Output of a DFT surrogate for materials that may not exist (not simulated directly):

With ML-r2SCAN meta-GGA, we obtain for Nb2CoSi3 (P63/mmc) a R at λ = 650 nm of 51 %.

With ML-r2SCAN meta-GGA, we obtain for YPtAg (P-1) a formation energy E_f calculated with spin–orbit coupling (SOC) of -0.8 eV/atom.

Calculations on a-Si0.59B0.27Ba0.14O0.936N0.526 with ML-r2SCAN+rVV10 (remark: a learned potential made the glass) yield a bond length averaged over all bonds of 1.94 angstrom.

Calculations on CoNiCu (P3m1) with ML-r2SCAN meta-GGA yield an elastic modulus of 226 GPa.

With ML-r2SCAN meta-GGA, we obtain for BaSrLu2O5 (P21) a phonon contribution to the Helmholtz free energy (T = 1000 K) of -309 meV/atom.

With ML-r2SCAN meta-GGA, we obtain for SrWMn4 (Ibam) a total DOS at the Fermi energy calculated with SOC of 0.62 per eV per atom.

With ML-HSE06 hybrid DFT, we obtain for Li_In in Li3In3Si3S4O8 (P3) (remark: further charges may be stable) a (-/0) thermodynamic transition level below the conduction band edge of 2.6 eV.

Calculations on Zr5In4Al (P4/mmm) with ML-r2SCAN meta-GGA yield an estimated band gap with SOC of 0.0 eV.